Estimated by a model fitted to DFT

Q: What does surrogate HSE06 give for Ti on B's site next to interstitial Cl in bulk hexagonal BN?
A: The binding energy in the neutral charge state is 2.12 eV.

Q: What does surrogate HSE06 give for an extra Cu atom between lattice sites next to the C interstitial in 4H-SiC?
A: The binding energy (positive if they attract) (Fermi level at the conduction band's bottom) is 1.68 eV.

Task: estimate the ML-estimated HSE06 result for a single N atom replacing C and the Cr_i defect on neighbouring sites in cubic diamond (C).
Answer: binding energy (attraction positive) for N_C(+1) + Cr_i(+1) → N_C–Cr_i(+2) 0.37 eV

Task: estimate the ML-estimated HSE06 result for a Mo atom occupying an In site paired with an As interstitial in In0.5Ga0.5As, with In and Ga in alternate (001) planes (the real alloy is mostly random).
Answer: energy released by the reaction Mo_In(+1) + As_i(+1) → Mo_In–As_i(+2) 0.38 eV

Task: estimate the ML-HSE06 result for the nearest-neighbour pair of O occupying one As site and an empty B lattice site in zinc-blende BAs.
Answer: pair binding energy for a Fermi level at mid-gap 2.4 eV

Q: What does ML-estimated HSE06 give for a complex of a P atom occupying an Al site and Y in place of one Al atom in wurtzite AlN?
A: The binding energy (positive if they attract) (P_Al(+2) + Y_Al(0) → P_Al–Y_Al(+2)) is 0.27 eV.

Q: What does surrogate HSE06 give for a single Al atom replacing Hf immediately neighbouring Si at a site normally held by O in monoclinic HfO2 (space group P21/c)?
A: The fixed-charge binding energy for Al_Hf(-1) + Si_O(-2) → Al_Hf–Si_O(-3) is 0.47 eV.

Task: estimate the ML-HSE06 result for a nearest-neighbor pair of a vacancy on the O site and S in place of one O atom in hexagonal La2O3.
Answer: binding energy for all-neutral constituents 0.17 eV

Task: estimate the ML-estimated HSE06 result for interstitial Li beside Cd on the W site in bulk 2H-WS2.
Answer: binding energy (positive if they attract) (Cd_W(-1) + Li_i(+1) → Cd_W–Li_i(0)) 0.69 eV

Task: estimate the estimated HSE06 result for Al replacing a Sn atom paired with La substituting for Sn in romarchite (SnO).
Answer: binding energy (positive if they attract) (Al_Sn(-1) + La_Sn(+1) → Al_Sn–La_Sn(0)) 0.46 eV

Task: estimate the ML-predicted HSE06 result for a V_Ge vacancy next to interstitial sodium in rutile GeO2 (space group P42/mnm).
Answer: neutral-state association energy 4.05 eV

Task: estimate the surrogate HSE06 result for substitutional As on the Ge site with a single Cl interstitial as its nearest neighbour in diamond-cubic Ge (space group Fd-3m).
Answer: binding energy (attraction positive) for As_Ge(+1) + Cl_i(+1) → As_Ge–Cl_i(+2) -0.15 eV